ML estimates for materials that may not exist

cubic Cs$_{4}$Dy$_{3}$Ag$_{3}$Bi$_{2}$Sb$_{6}$ [#220] was studied in ML-r2SCAN, quasi-harmonic to first order, where its mean linear thermal expansion coefficient at 300 K from r2SCAN equals 19 ppm/K.

Within ML-r2SCAN, quasi-harmonic to first order, hexagonal Li$_{9}$Ta$_{6}$Si$_{3}$Ru$_{4}$ [#187] is found to have a mean linear thermal expansion coefficient at 300 K from r2SCAN of 11 ppm/K.

GdHf4Fe5 [P4/mmm] was studied in ML-r²SCAN, where its direction-averaged coefficient of linear thermal expansion (CLTE) at 300 K equals 9 ppm/K.

Within ML-r2SCAN, quasi-harmonic to first order, cubic Ra$_{4}$Ru$_{6}$O$_{19}$ [#197] is found to have a mean linear thermal expansion coefficient at 300 K from r2SCAN of 7 ppm/K.

Within ML-r2SCAN, quasi-harmonic to first order, monoclinic Ba$_{5}$YPb$_{9}$O$_{12}$ [#11] is found to have a mean linear thermal expansion coefficient at 300 K from r2SCAN of 13 ppm/K.

Within ML-r2SCAN, quasi-harmonic to first order, cubic Lu$_{3}$AlC [#221] is found to have a mean linear thermal expansion coefficient at 300 K from r2SCAN of 7 ppm/K.

Within ML-r²SCAN, LaDy3S6 [P21/m] is found to have a direction-averaged coefficient of linear thermal expansion (CLTE) at 300 K of 10 ppm/K.

orthorhombic Sr$_{4}$CoGa$_{3}$ [#25] was studied in ML-r2SCAN, quasi-harmonic to first order, where its mean linear thermal expansion coefficient at 300 K from r2SCAN equals 17 ppm/K.

Within ML-r2SCAN, quasi-harmonic to first order, BiPO4 [P213] is found to have a mean linear thermal expansion coefficient at 300 K from r2SCAN of 14 ppm/K.

Cu2TiSn [P63/mmc] was studied in ML-r2SCAN, quasi-harmonic to first order, where its mean linear thermal expansion coefficient at 300 K from r2SCAN equals 14 ppm/K.

Within ML-r2SCAN+rVV10, quasi-harmonic to first order, tetragonal CoIn$_{8}$Ga$_{7}$Sb$_{16}$ [#121] is found to have a mean linear thermal expansion coefficient at 300 K from r2SCAN of 6 ppm/K.

tetragonal Nb$_{21}$Ga$_{2}$Fe$_{21}$C$_{8}$ [#141] was studied in ML-r2SCAN, quasi-harmonic to first order, where its mean linear thermal expansion coefficient at 300 K from r2SCAN equals 7 ppm/K.

Within ML-r²SCAN, orthorhombic Ti$_{2}$Sn$_{3}$Si [#20] is found to have a direction-averaged coefficient of linear thermal expansion (CLTE) at 300 K of 13 ppm/K.

Within ML-r2SCAN, quasi-harmonic to first order, hexagonal CuVNi$_{8}$B$_{2}$ [#191] is found to have a mean linear thermal expansion coefficient at 300 K from r2SCAN of 10 ppm/K.

Within ML-r2SCAN, quasi-harmonic to first order, tetragonal Pt$_{3}$AuZn$_{8}$ [#139] is found to have a mean linear thermal expansion coefficient at 300 K from r2SCAN of 14 ppm/K.

trigonal LaInTeO$_{6}$ [#163] was studied in ML-r2SCAN, quasi-harmonic to first order, where its mean linear thermal expansion coefficient at 300 K from r2SCAN equals 4 ppm/K.

monoclinic CaHf$_{3}$Fe$_{8}$Cu$_{4}$Sn$_{3}$ [#5] was studied in ML-r2SCAN, quasi-harmonic to first order, where its mean linear thermal expansion coefficient at 300 K from r2SCAN equals 12 ppm/K.

rhombohedral Ga$_{3}$P$_{3}$S$_{4}$O$_{8}$ [#148] was studied in ML-r2SCAN, quasi-harmonic to first order, where its mean linear thermal expansion coefficient at 300 K from r2SCAN equals 8 ppm/K.

Zn3Cr3Ge3S2O24 [P312] was studied in ML-r2SCAN, quasi-harmonic to first order, where its mean linear thermal expansion coefficient at 300 K from r2SCAN equals 10 ppm/K.

Within ML-r²SCAN, orthorhombic Au$_{2}$Sn [#62] is found to have a direction-averaged coefficient of linear thermal expansion (CLTE) at 300 K of 21 ppm/K.

orthorhombic Pr$_{2}$Re$_{2}$Pd$_{3}$ [#38] was studied in ML-r2SCAN, quasi-harmonic to first order, where its mean linear thermal expansion coefficient at 300 K from r2SCAN equals 9 ppm/K.

Within ML-r²SCAN, tetragonal SrAuSn$_{3}$ [#107] is found to have a direction-averaged coefficient of linear thermal expansion (CLTE) at 300 K of 17 ppm/K.

Within ML-r2SCAN, quasi-harmonic to first order, cubic Cr$_{2}$Ag$_{6}$In$_{3}$Si$_{2}$ [#215] is found to have a mean linear thermal expansion coefficient at 300 K from r2SCAN of 20 ppm/K.

orthorhombic Ca$_{3}$Cu$_{4}$Ge$_{4}$ [#71] was studied in ML-r²SCAN, where its direction-averaged coefficient of linear thermal expansion (CLTE) at 300 K equals 16 ppm/K.

cubic NiV [#227] was studied in ML-r2SCAN, quasi-harmonic to first order, where its mean linear thermal expansion coefficient at 300 K from r2SCAN equals 9 ppm/K.

BaO [Fm-3m] was studied in ML-r2SCAN, quasi-harmonic to first order, where its mean linear thermal expansion coefficient at 300 K from r2SCAN equals 16 ppm/K.

Within ML-r2SCAN, quasi-harmonic to first order, orthorhombic Sc$_{6}$Rh$_{18}$Ge$_{11}$ [#71] is found to have a mean linear thermal expansion coefficient at 300 K from r2SCAN of 10 ppm/K.

GaCrN2 [P4/mmm] was studied in ML-r2SCAN, quasi-harmonic to first order, where its mean linear thermal expansion coefficient at 300 K from r2SCAN equals 8 ppm/K.

PdP3 [Im-3] was studied in ML-r²SCAN, where its direction-averaged coefficient of linear thermal expansion (CLTE) at 300 K equals 8 ppm/K.

monoclinic Sc$_{4}$As$_{3}$P [#6] was studied in ML-r2SCAN+rVV10, where its direction-averaged coefficient of linear thermal expansion (CLTE) at 300 K equals 10 ppm/K.

Within ML-r2SCAN, quasi-harmonic to first order, tetragonal Sc$_{2}$Ni$_{6}$P$_{5}$ [#139] is found to have a mean linear thermal expansion coefficient at 300 K from r2SCAN of 12 ppm/K.

Within ML-r²SCAN, monoclinic Mo$_{5}$Pd$_{4}$ [#12] is found to have a direction-averaged coefficient of linear thermal expansion (CLTE) at 300 K of 8 ppm/K.